These calculated values have been blurred a little, so none is exact

Q: What does approximate HSE06 give for Ta at a Hf site paired with a N_i interstitial in monoclinic HfO2 (remark: Ta_Hf–N_i can rearrange into a lower defect; N_i can rearrange into a lower defect)?
A: The fixed-charge binding energy (q = +4) is -0.01 eV.

Task: estimate the approximate HSE06 result for Ag on Cd's site next to Na on Cd's site in zinc-blende CdTe.
Answer: binding energy (positive if they attract) (Ag_Cd(-1) + Na_Cd(-1) → Ag_Cd–Na_Cd(-2)) 0.05 eV

Q: What does approximate HSE06 give for a vacancy left by a missing As atom next to Zn substituting for Ga in zinc-blende GaAs (remark: v_As can rearrange into a lower defect)?
A: The binding energy (positive if they attract) (Fermi level at mid-gap) is 0.96 eV.

Task: estimate the approximate HSE06 result for the nearest-neighbour pair of a single Li atom replacing Ga and Fe substituting for Ga in wurtzite GaN (P63mc).
Answer: binding energy (positive if they attract) (Fe_Ga(0) + Li_Ga(+1) → Fe_Ga–Li_Ga(+1)) 0.9 eV

Task: estimate the approximate HSE06 result for Al on Ti's site next to F on O's site in tetragonal SrTiO3 (remark: sensitive to the host's soft mode; the perfect host can distort, which the reference lacks).
Answer: fixed-charge binding energy for Al_Ti(-1) + F_O(+1) → Al_Ti–F_O(0) -0.67 eV

Task: estimate the approximate HSE06 result for one Al atom in place of a host Si atom directly beside K at an interstitial site in α-quartz SiO2.
Answer: charge-conserving binding energy for Al_Si(0) + K_i(+1) → Al_Si–K_i(+1) 0.25 eV

Q: What does approximate HSE06 give for Nb on Mo's site next to a vacancy of S in 2H-MoS2 (P63/mmc)?
A: The charge-conserving binding energy for Nb_Mo(-1) + v_S(0) → Nb_Mo–v_S(-1) is -0.05 eV.

Q: What does approximate HSE06 give for Al substituting for Si adjacent to the Y_Zr substitutional defect in zircon, ZrSiO4?
A: The binding energy at E_F = mid-gap is -0.64 eV.